Properties predicted by machine learning for possibly hypothetical materials (not simulated directly):

When an Ir (111) coating on X1 oxyorthosilicate-structured La₂SiO₅ (100) is calculated with ML-r²SCAN+rVV10 with HSE06 band edges, the n-type Schottky barrier height is 3.47 eV. We ran an ML model of a learned potential on a-Ga₀.₈₁Ti₀.₁₁Mg₀.₀₈O₁.₅₁₅ and found that its specific mass is 4.22 g/cm³. When the (010) face of PtGa₂Se₄ in Pmn2₁, orthorhombic (from the bulk band edges) is calculated with ML-HSE06, the valence band maximum below the vacuum level is 6.09 eV. When HfSi (210) (Pnma) on top of TiSi₂ (111) (Fddd), coincidence cell 2 is calculated with ML-r²SCAN+rVV10 (remark: this method failed a lab check), the ideal work of separation is 2.39 J m-2. We ran ML-HSE06 on V₂AlTlO₈ in C2/m, monoclinic and found that its predicted bandgap is 3.80 eV. We ran ML-r2SCAN on N and O on each other's sites in Hf12InN3O2 in C2/m (charge: 0) and found that its defect formation energy E_form of a closely spaced antisite pair is -0.15 eV. When Ga₉Sb₃Se₁₂S₂ in P1, triclinic is calculated with ML-HSE06, the predicted bandgap is 2.13 eV. When Ti2Ge3 in Immm is calculated with ML-r2SCAN, the ΔHf is -0.44 eV atom⁻¹. We ran ML-r2SCAN on Pu2Cu17 in R-3m and found that its ΔHf is -0.05 eV atom⁻¹. We ran ML-r2SCAN on TaBeNb2Cu2O9 in C2/m and found that its static εr is 37.8. When the (0001) face of Ba₂Pd in P-3m1, trigonal is calculated with ML-RPBE, the E_ads of CH₃ (RPBE) is 0.65 eV. When Th₂N₂Te (102) (I4/mmm) on top of Si₃N₄ (10-10) (P31c) is calculated with ML-r²SCAN+rVV10 (remark: this method failed a lab check), the ideal work of separation is 2.19 J m-2.